Output of a DFT surrogate (not calculations).

Ba2Sc6ZnRu5Rh4 (Cmmm) by ML-r²SCAN -> ε1 at 633 nm -0.3
Sr2Au4GaMn3 (P-3) by ML-r²SCAN -> ε1 at 633 nm -6.0
TiCo2PC (Cmcm) by ML-r²SCAN -> ε1 at 633 nm 4.2
Mg6FeSi2As3Ru7 (P4/mmm) by ML-r²SCAN -> ε1 at 633 nm 4.9
YMgTl (P63/mmc) by ML-r²SCAN -> ε1 at 633 nm -0.3
ScHf2Mn9 (R-3m) by ML-r²SCAN -> ε1 at 633 nm 1.3
Ag3Mg2SnSe6 (P-6m2) by ML-r²SCAN -> ε1 at 633 nm 5.9
Sr2RhPt3 (R-3m) by ML-r²SCAN -> ε1 at 633 nm -10.4
GaFe21Ge3Se7 (Pmn21) by ML-r²SCAN -> ε1 at 633 nm 1.5
CaLa2Sc13Co2Ni (Pmmm) by ML-r²SCAN -> ε1 at 633 nm -1.1
Sr2ZrRh4As3 (P-4m2) by ML-r²SCAN -> ε1 at 633 nm 6.5
Cu3PS (P21/m) by ML-r²SCAN -> ε1 at 633 nm -3.7
Ti8C4P (C2/m) by ML-r²SCAN -> ε1 at 633 nm 2.9
RhIr2Zn5 (I4/mmm) by ML-r²SCAN -> ε1 at 633 nm -4.3
La2MnScS5 (Cmc21) by ML-r²SCAN -> ε1 at 633 nm 5.4
ScTi2ZnSi4Ir (P4/mmm) by ML-r²SCAN -> ε1 at 633 nm 3.2